# Properties predicted by machine learning for real and hypothetical materials (not simulated directly)

ML-DFT-r2SCAN predicts that LaMg4Cu (space group P-62m) has an interband ε2 (2 eV) of 17.4. ML-DFT-r2SCAN predicts that ZnSrY2Pt (space group P-6m2) has a reflectance (550 nm) of 54.8 %.